crystal & functional & remark & predicted band gap (tail states included) [eV] \\
\hline
a-(Al2O3)0.345(La2O3)0.23(Ta2O5)0.195(SiO2)0.23 & ML-HSE06 & a learned potential made the glass & 5.33 \\
a-Si0.44Y0.3Ti0.26O0.925N0.617 & ML-r2SCAN & a learned potential made the glass & 2.30 \\